GaInBeO4 (Pnma); ML-r²SCAN shifted to the HSE06 gap+SOC; refractive index at 589 nm (along c) 1.92
InAl3BaF12 (C2); ML-r2SCAN; distance to the next conduction band 0.55 eV
Ni2Fe2Y (I4/mmm); ML-r2SCAN; log moment slope with log volume 0.67
PtNi2Mn4 (C2/m); ML-r2SCAN; lead of parallel spins over the best other order -189 meV per magnetic atom
MnMg3Se4 (P-43m); ML-r²SCAN+rVV10 shifted to the HSE06 gap; efficiency of an ideal solar cell 0.5 μm thick by direct absorption 1.2 %
Pt3Si (P63/mmc); ML-r2SCAN; widest phonon gap 50 cm-1
TaKS4 (P1); ML-HSE06; predicted least direct gap 2.13 eV
Li2TaO3 (Pc); ML-r2SCAN; transverse sound speed 3.31 km/s
Cu3Zr2 (P4/nmm); ML-r2SCAN; highest plasma frequency 3.66 eV
Mg2Th3P4 (R-3m); ML-r2SCAN; cohesive energy 5.19 eV/atom
BiSbSe3 (R3m), for T = 300 K; ML-r²SCAN+rVV10; frequency below which heat is carried (90%) 93 cm-1
InYSe3 (P3m1); ML-r²SCAN+rVV10 shifted to the HSE06 gap; onset of direct absorption at 1 per μm 1.55 eV
W2Co3Cu3O12 (I2_13); ML-r²SCAN+U shifted to the HSE06 gap; onset of direct absorption at 10 per μm 2.88 eV
Al2GaCsBr8 (C2/m); ML-r²SCAN+rVV10 shifted to the HSE06 gap; efficiency of an ideal solar cell 0.5 μm thick by direct absorption 0.0 %
LaNiF5 (R-3m); ML-r²SCAN+U; elastic constant (C11) 158 GPa
Ru(0001) on Ti2N(111) (anti-rutile structure); ML-r²SCAN+rVV10 (remark: this method failed a lab check); contact angle 75 degrees
Sn3SbSe2 (Aem2); ML-r²SCAN+rVV10; interband ε2 (0.75 eV) 20.1
CuPt3Y4 (Pm), neutral vacancy on the Cu sublattice (VCu); ML-r2SCAN; change of the net moment by a vacancy 0.001 μB
Ir4Fe6Al2Ta9Ca2 (P6/mmm); ML-r2SCAN; density 12.4 g/cm³
Ba2Cu2SiAg2GeTe8 (C2/c); ML-r²SCAN shifted to the HSE06 gap+SOC; efficiency of an ideal solar cell 0.5 μm thick by direct absorption 15.8 %
Ag5YF8 (P-6m2); ML-r2SCAN; elastic constant (C33) 95 GPa
FeTi3Sn2(SbO4)6 (P1); ML-r²SCAN+U; electron density of states mass 1.40 m_e
Sc5Ge2Bi2 (Cmce); ML-r2SCAN; highest plasma frequency 1.73 eV
W4Mg3Se4S4Cl6 (P3); ML-r²SCAN+rVV10; distance to the next valence band 0.108 eV